These calculated values have been blurred a little, so none is exact.

The approximate r2SCAN (Ansatz, unrelaxed) value of the change in electron Schottky barrier height for P_Ge on the film side of the a-Ti$_{0.50}$(Si,Ge)0.50/Si$_{0.5}$Ge$_{0.5}$ contact (sample 4, site 3, neighbors: 4 Ti + 2 Ge + 1 Si) is about 0.08 eV.
The value we adopt for the approximate r2SCAN (VASP, relaxed, spin orbit: False) change in electron Schottky barrier height of sample 10 of the contact of amorphous Ti$_{0.50}$Si$_{0.50}$ on silicon with Si replaced by In at plane 2, site 4 (4 Si neighbours) is about 0.3 eV.
Entry for sample 4 of the contact of amorphous Mo$_{0.33}$Si$_{0.67}$ on silicon with Si replaced by Sb at plane 3, site 1 (4 Si neighbours): approximate HSE06 + SOC change in electron Schottky barrier height = about -0.9 eV.
In the case of sample 2 of the contact of amorphous Mo$_{0.33}$Si$_{0.67}$ on silicon with Si replaced by Sb at plane 2, site 4 (4 Si neighbours), the change in electron Schottky barrier height from approximate HSE06 + SOC is about -0.40 eV.
